| Formula | Symmetry | System | Theory | Ionization potential [eV] |
|---|---|---|---|---|
| (001) triclinic Mg3CdMo4O16 surface | P-1 | - | ML-r²SCAN | 8.03 |
| (1-10) trigonal Sr2CaWO6 surface | P-3 | - | ML-r²SCAN | 5.27 |
| AgBSe2 | P1 | (201) surface | ML-r2SCAN+rVV10 | 5.52 |
| (010) orthorhombic NaTe(O2)F5 surface | Fmm2 | - | ML-r2SCAN+U+rVV10 | 8.72 |
| (112) tetragonal GaAlAs2 surface | P-4m2 | - | ML-r²SCAN | 5.42 |
| TeSO4 | Pmc21 | (100) surface | ML-r²SCAN | 7.36 |
| (021) monoclinic Sb2OS2 surface | C2/m | - | ML-r2SCAN+rVV10 | 5.49 |
| (02-1) triclinic Sr4Y2Mg2Ta2Ag2O15 surface | P-1 | - | ML-r²SCAN | 4.75 |